| formula | symmetry | case | theory | remark | result |
|---|---|---|---|---|---|
| CdHgP2S6(0001) surface | P-31c, trigonal | - | ML-r2SCAN+rVV10 | - | ionization potential 6.43 eV |
| SrRu4Si2(120) surface | Pnnm, orthorhombic | - | ML-DFT (r2SCAN) | - | surface energy σ 1.69 J m-2 |
| CdO | F-43m | O vacancy, in the growth that favours it most | ML-r2SCAN with HSE06 band edges | further charges may be stable | formation energy ΔE_f with the Fermi level at the center of the bandgap -0.83 eV |
| ZrNb4Mo5 | P4/mmm, tetragonal | - | ML-DFT (r2SCAN) | - | plasma frequency 6.92 eV |
| Y3MnAlSe7 | P6_3, hexagonal | T = 300 K | ML-r2SCAN+rVV10 | - | isotopically pure lattice thermal conductivity 1.16 W/(m·K) |
| Mg2MnRuN4 | C222_1, orthorhombic | - | ML-DFT (r2SCAN) | - | formation enthalpy -0.50 eV/atom |
| AlTeF | Pbca, orthorhombic | - | ML-r2SCAN+rVV10 | - | estimated band-gap energy 2.88 eV |
| TiAu2(100) surface | I4/mmm, tetragonal | - | ML-DFT (r2SCAN) | - | work function φ 4.35 eV |
| Ag | Fm-3m | dilute Se solute | ML-DFT (r2SCAN) | - | heat of solution ΔH_sol from the pure element 0.14 eV |
| CoSi2/AlGaN2(0001) interface | - | - | ML-DFT (r2SCAN) | - | interface energy 1.45 J m-2 |
| V(110)/Sc2Si2O7(110) | - | - | ML-r2SCAN+rVV10 with HSE06 band edges | - | n-SBH 1.52 eV |
| Nb3Te(100) [Pm-3n] on top of BiOBr(001) [P4/nmm] | - | - | ML-r2SCAN+rVV10 with HSE06 band edges | this method failed a lab check | n-SBH -0.50 eV |
| titanium (Ti) | P6_3/mmc, hexagonal | single manganese impurity atom | ML-DFT (r2SCAN) | - | heat of solution ΔH_sol from the pure element 0.12 eV |
| Mg6NiSb2 | P-62m | - | ML-DFT (r2SCAN) | - | formation enthalpy -0.27 eV/atom |
| CoPtRh3Au3 | Pmmm, orthorhombic | - | ML-DFT (r2SCAN) | - | formation enthalpy 0.06 eV/atom |
| In0.3125Al0.1875Ga0.5P/Ge interface, coherently strained to (001)-oriented Si0.8125Ge0.1875 | - | - | ML-HSE06 + SOC | this method failed a lab check | E_v(In0.3125Al0.1875Ga0.5P) - E_v(Ge) -1.16 eV |